{"formula": "amorphous Zr29Te45Se26", "xc": "ML-r²SCAN", "remark": "a learned potential made the glass", "DC dielectric constant": 22}
{"formula": "amorphous Sn–In–Si–O (26.2 at.% Sn, 4.1 at.% In, 3.7 at.% Si and 66 at.% O)", "xc": "ML-r²SCAN", "remark": "a learned potential made the glass", "DC dielectric constant": 14}
{"formula": "amorphous Sn65Zn32In3 oxide", "xc": "ML-r²SCAN", "remark": "a learned potential made the glass", "DC dielectric constant": 15}
{"formula": "amorphous Ti58La26P16 oxide", "xc": "ML-r²SCAN", "remark": "a learned potential made the glass", "DC dielectric constant": 22}